Estimated by a model fitted to DFT

We ran ML-HSE06 on the germanium-lithium pair (Ge_{Zr}–Li_{i}) in m-zirconium dioxide (remark: shallow levels aren't counted) and found that its charge-state transition level (+1/-1) referenced to the VBM is 3.55 eV.